At the ML-r2SCAN+rVV10 level, P42/mnm SnO2(110) with a P4/nmm BiOBr(001) overlayer (remark: this method failed a lab check) shows an ideal work of separation of 0.31 J m-2.
According to ML-r2SCAN+rVV10, Fm-3m Au(111) with a Pm-3m TiRe(100) overlayer (remark: this method failed a lab check) has an ideal work of separation of 3.89 J m-2.
According to ML-r2SCAN+rVV10, Pm-3m SrTiO3(100) with a C2/m NbTe2(20-1) overlayer (remark: this method failed a lab check) has an ideal work of separation of 0.42 J m-2.
According to ML-r2SCAN+rVV10, P42/mnm RuO2(100) on Pnma SrCaGe(001) (remark: this method failed a lab check) has an ideal work of separation of 2.74 J m-2.
According to ML-r2SCAN+rVV10, I4/mmm Ca4Bi2O(001) with a Pm-3m CsAu(110) overlayer (remark: this method failed a lab check) has an ideal work of separation of 0.56 J m-2.
At the ML-r2SCAN+rVV10 level, Pnma MgB4(101) with a Pnma LaLuO3(100) overlayer (remark: this method failed a lab check) shows an ideal work of separation of 1.94 J m-2.
According to ML-r2SCAN+rVV10, P63/mmc ScAl3C3(0001) with an I-42d CuInSe2(101) overlayer (remark: this method failed a lab check) has an ideal work of separation of 1.72 J m-2.
At the ML-r2SCAN+rVV10 level, F-43m InSb(111)A with a P4/nmm Bi2OS2(001) overlayer (remark: this method failed a lab check) shows an ideal work of separation of 0.43 J m-2.
According to ML-r2SCAN+rVV10, Cmcm KCuO2(110) on P63/mmc V2AlC(0001) (remark: this method failed a lab check) has an ideal work of separation of 4.62 J m-2.
At the ML-r2SCAN+rVV10 level, I4/mmm TiAl3(112) on Fm-3m TiN(100) (remark: this method failed a lab check) shows an ideal work of separation of 1.83 J m-2.
According to ML-r2SCAN+rVV10, Pnma Ni2Si(001) with a Cmcm BaPd(010) overlayer (remark: this method failed a lab check) has an ideal work of separation of 1.96 J m-2.
According to ML-r2SCAN+rVV10, R-3m TlSmTe2(0001) with a Fm-3m Pt(111) overlayer (remark: this method failed a lab check) has an ideal work of separation of 1.07 J m-2.
At the ML-r2SCAN+rVV10 level, P63/mmc MoTe2(0001) with a C2/m TaAs2(20-1) overlayer (remark: this method failed a lab check) shows an ideal work of separation of 0.43 J m-2.
At the ML-r2SCAN+rVV10 level, Im-3m Nb(110) on I4/mmm TaNi2(001) (remark: this method failed a lab check) shows an ideal work of separation of 5.02 J m-2.
According to ML-r2SCAN+rVV10, Cm ScAl3N4(010) [wurtzite (11-20)] with a Fm-3m Al(110) overlayer, coincidence cell 2 (remark: this method failed a lab check) has an ideal work of separation of 1.71 J m-2.
According to ML-r2SCAN+rVV10, P4/nmm BaHCl(001) with an I4/mmm TaNi2(001) overlayer (remark: this method failed a lab check) has an ideal work of separation of 0.75 J m-2.